A fitted model's guesses for real and hypothetical materials.

P3121 GaPO4(0001) on P63/mmc BN(0001)
functional: ML-r2SCAN+rVV10 with HSE06 band edges
valence band offset Ev(film) − Ev(substrate): -2.3 eV

Li2S (111) (Fm-3m)/CaS (100) (Fm-3m) heterojunction
functional: ML-r2SCAN+rVV10 with HSE06 band edges
valence band offset Ev(film) − Ev(substrate): -0.2 eV